Output of a DFT surrogate for known or invented materials (not calculations)

a KCl(110) [Fm-3m]/LaRh(111) [Cmcm] junction, coincidence cell 3 was studied in ML-r²SCAN+rVV10 (remark: this method failed a lab check), where its ideal work of separation (W_sep) equals 0.6 J m⁻². Within ML-r²SCAN+rVV10, P6/mmm TiB2(0001) on Fm-3m Cs2GeF6(111), fit 3 (remark: this method failed a lab check) is found to have an ideal work of separation (W_sep) of 1.0 J m⁻².